Surrogate-model predictions

3C-SiC, single Fe interstitial directly beside a single Cl atom replacing C; ML-HSE06; reaction energy gain for Cl_C(+1) + Fe_i(+1) → Cl_C–Fe_i(+2) 0.35 eV
α-quartz SiO2, complex of Be at a Si site and Ge in place of one Si atom; ML-predicted HSE06; binding energy (attraction positive) for Be_Si(+1) + Ge_Si(0) → Be_Si–Ge_Si(+1) 0.29 eV
polar orthorhombic HfO2, Cd_Hf-Sn_Hf pair; ML-predicted HSE06; binding energy at E_F = mid-gap 0.14 eV
h-BN (space group P63/mmc), In at a site normally held by B in the first coordination shell of Be substituting for B; ML-estimated HSE06; binding energy (positive if they attract) (Be_B(0) + In_B(0) → Be_B–In_B(0)) 1.13 eV
HfZrO4 (space group Pc), interstitial Be atom and the Ga_Hf substitutional defect side by side, an ordered alloy; surrogate HSE06; equilibrium binding energy at the conduction band's bottom 0.32 eV
c-Si, interstitial Si beside P at a Si site; ML-HSE06; pair binding energy (P_Si(+1) + Si_i(-1) + e⁻ → P_Si–Si_i(-1)) 1.51 eV
zinc-blende InP, vacant In site beside a Lu_In substitution; ML-estimated HSE06; binding energy (attraction positive) for Lu_In(0) + v_In(0) → Lu_In–v_In(0) 0.2 eV
monoclinic ZrO2, nearest-neighbour configuration of one Mg atom in place of a host Zr atom and Nb substituting for Zr; ML-HSE06; binding energy in the neutral charge state 2.46 eV
α-Al2O3 (space group R-3c), substitutional Ga on the O site next to the Li-on-Al substitution; ML-estimated HSE06; binding energy of the +5 complex 4.4 eV
SiGe, ordered as zinc blende (the real alloy is random), Sn substituting for Ge immediately neighbouring substitutional Se on the Ge site; ML-predicted HSE06; binding energy at E_F = the valence band's top 0.05 eV
wurtzite AlN, interstitial N paired with substitutional Mg on the Al site at nearest-neighbour distance; estimated HSE06; binding energy for all-neutral constituents 2.57 eV
Si2N2O (space group Cmc21), K_i interstitial beside the O vacancy; estimated HSE06; complex binding energy with E_F at the conduction band's bottom 1.15 eV